Estimates for ideal, clean interfaces

Crystal & Method & Work of separation [J/m²] \\
\hline
V2GaC(10-10) deposited on YPt3(110) & estimated r2SCAN+rVV10 & 3.15 \\